# Estimates from a network trained on simulations for materials that may not exist

| Crystal | Method | Remark | Electron barrier [eV] |
|---|---|---|---|
| Cu(111) on SiO2(110) (rutile structure) | ML-r2SCAN+rVV10 with HSE06 band edges | - | 3.35 |
| ML PbI2 contacted by ZrSiSe | ML-r2SCAN+rVV10 with HSE06 band edges | this method failed a lab check | 0.70 |